Estimates for ideal, clean interfaces

Crystal, Method, Remark, Work per unit area to separate the interface into two free surfaces [J m⁻²]
Pm-3n V3Ge(100) on R-3m NaTmS2(0001), ML-estimated r2SCAN+rVV10, this method failed a lab check: work of separation, 1.1
YbHg (110) [Pm-3m] with a V6C5 (0001) [P3112] overlayer, ML-estimated r2SCAN+rVV10, -, 2.6
Fm-3m Ir2P(111) on P4/mmm TaRu(110), ML-estimated r2SCAN+rVV10, -, 4.8
NbGa3 (101) [I4/mmm] with a PtGe (011) [Pnma] overlayer, ML-estimated r2SCAN+rVV10, -, 2.3